Machine-learning estimates, not calculations

At the ML-predicted DFT-HSE06 level, a vacancy–B defect pair (V_{O}–B_{Zr}) in m-ZrO2 shows a binding energy (positive if they attract) (B_Zr(-1) + v_O(+1) → B_Zr–v_O(0)) of 1.03 eV. At the ML-predicted DFT-HSE06 level, a Ti–La defect pair (Ti_{Si}–La_{C}) in 4H-SiC shows a binding energy (positive if they attract) (La_C(-1) + Ti_Si(0) → La_C–Ti_Si(-1)) of 0.88 eV. At the ML-estimated DFT-HSE06 level, Li on Al's site next to Mn on Al's site in wurtzite AlN (space group P63mc) shows a binding energy (positive if they attract) (Fermi level at mid-gap) of -0.16 eV. At the ML-predicted DFT-HSE06 level, a Sc–P defect pair (Sc_{Hf}–P_{Hf}) in baddeleyite-type HfO2 shows a binding energy (positive if they attract) (Fermi level at mid-gap) of 0.44 eV. According to surrogate DFT-HSE06, a vacancy–W defect pair (V_{Zr}–W_{Hf}) in ordered Hf0.5Zr0.5O2 (space group Pc, #7) (chemically ordered alloy) has a binding energy (positive if they attract) (Fermi level at mid-gap) of 1.95 eV. At the surrogate DFT-HSE06 level, P on Ca's site next to interstitial Cr in CaF2 (space group Fm-3m) shows a binding energy (positive if they attract) (P_Ca(-3) + Cr_i(-1) → P_Ca–Cr_i(-4)) of 1.95 eV. According to ML-estimated DFT-HSE06, Ga on Zn's site next to Re on Zn's site in wurtzite ZnO (space group P63mc) has a binding energy (positive if they attract) (between neutral defects) of -0.48 eV. At the estimated DFT-HSE06 level, a Zn–Lu defect pair (Zn_{Ga}–Lu_{Ga}) in hexagonal GaN shows a binding energy (positive if they attract) (between neutral defects) of 0.11 eV. At the ML-estimated DFT-HSE06 level, a N–Bi defect pair (N_{Ge}–Bi_{Ge}) in diamond-cubic Ge shows a binding energy (positive if they attract) (Fermi level at mid-gap) of 1.31 eV. At the ML-estimated DFT-HSE06 level, a S–Mg defect pair (S_{O}–Mg_{Ga}) in ZnGaInO4 (space group P2/m, #10) (chemically ordered alloy) shows a binding energy (positive if they attract) (Fermi level at mid-gap) of 0.21 eV. According to surrogate DFT-HSE06, a N–C defect pair (N_{O}–C_{O}) in rhombohedral perovskite AlLaO3 has a binding energy (positive if they attract) (C_O(0) + N_O(-1) → C_O–N_O(-1)) of 0.74 eV. According to surrogate DFT-HSE06, O on P's site next to interstitial Co in zinc-blende GaP (space group F-43m) has a binding energy (positive if they attract) (between neutral defects) of 1.71 eV. According to ML-DFT-HSE06, a Ni–vacancy defect pair (Ni_{i}–V_{Mo}) in molybdenite (MoS2) (space group P6_3/mmc, #194) has a binding energy (positive if they attract) (v_Mo(-2) + Ni_i(0) → v_Mo–Ni_i(-2)) of 1.9 eV. At the ML-estimated DFT-HSE06 level, interstitial K next to interstitial Na in diamond cubic Si (space group Fd-3m) shows a binding energy (positive if they attract) (Fermi level at the conduction band's bottom) of -0.25 eV. At the estimated DFT-HSE06 level, a vacancy of Si next to interstitial Cu in alpha-quartz SiO2 (space group P3221) shows a binding energy (positive if they attract) (Fermi level at mid-gap) of 4.48 eV. According to ML-estimated DFT-HSE06, a W–Ca defect pair (W_{Si}–Ca_{Si}) in sinoite (Si2N2O) has a binding energy (positive if they attract) (Ca_Si(0) + W_Si(+2) → Ca_Si–W_Si(+2)) of 0.93 eV.